Surrogate-model predictions for materials that may not exist (not first-principles results)

NiPrSb (P-62m) / ML-r²SCAN (remark: 4f levels left out) / predicted band gap 0.00 eV